Estimates for ideal, clean interfaces

Task: estimate the estimated r²SCAN+rVV10 result for Pnma Ni3B(011) on P4/mmm CoPt(001).
Answer: work of separation (WoS) 4.4 J/m^2

Q: What does estimated r²SCAN+rVV10 give for the P63/mmc Hf (10-10)/I41/a CaMoO4 (101) interface (remark: this method failed a lab check: work of separation)?
A: The work of separation (WoS) is 1.8 J/m^2.

Task: estimate the estimated r²SCAN+rVV10 result for the Fm-3m Li2Te (111)/R-3m YOF (0001) interface.
Answer: work of separation (WoS) 0.4 J/m^2

Task: estimate the estimated r²SCAN+rVV10 result for the Im-3m W (111)/Fm-3m Pd (100) interface.
Answer: work of separation (WoS) 4.9 J/m^2

Task: estimate the estimated r²SCAN+rVV10 result for the Pa-3 PdAs2 (110)/P4mm BaTiO3 (100) interface (remark: this method failed a lab check: work of separation).
Answer: work of separation (WoS) 0.7 J/m^2

Task: estimate the estimated r²SCAN+rVV10 result for the Cmcm TaB (010)/Pm-3n Cr3Si (111) interface.
Answer: work of separation (WoS) 5.9 J/m^2

Task: estimate the estimated r²SCAN+rVV10 result for Cmc21 SrBi2Ta2O9(100) on Pbca PdS2(001).
Answer: work of separation (WoS) 0.4 J/m^2

Task: estimate the estimated r²SCAN+rVV10 result for the I4/mmm VNi3 (101)/P3221 CaIr2P2 (10-10) interface (remark: this method failed a lab check: work of separation).
Answer: work of separation (WoS) 3.4 J/m^2